Estimates, from a fitted model

Columns: ML-estimated bulk modulus K [gigapascals]; ML-estimated Debye temperature [K]
CrCdS4: 52 270
NdSc3Pb2O8: 132 400
KAs12Rh4: 111 320
Zn2W3C0.63N0.37: 232 320
Nb3Co2Pd: 218 350
NaZn2O2: 81 400
Pr2H3N (space group Ibam): 78 370
FeZr2N4H2: 134 500
Ni3.04Si0.88B0.0768Hf0.0032: 214 480
Mg2VN3: 117 620
Tb2Co2O7 (space group Fd-3m): 194 500
Li2Ce(PO4)2: 67 460
Ca0.36Ni0.64WO4 (space group P2/c): 155 420
Ta0.91W0.09B: 312 570
Cs6I2ClO8F: 20.1 150
LiSrNb2O6(OH): 93 450
LaAl0.08Ni4.92: 135 360
CeRu3C: 211 330
Ni2SO4: 95 480
GdFeS3: 81 300
GdW12: 272 320
Ti3N1.9O0.1: 227 640
thulium hafnate: 174 460
ZnV2S6: 50.1 300
BaSi7P10: 56 420
FeCl3O9: 22.8 270
Ba2Y4CdSe9: 53 230
CInV2: 167 480
AgIr3: 261 330
ZnBiSO: 68 230
Al3Ni2O15Pt6Sn9: 121 300
Sn2Bi2O7: 167 410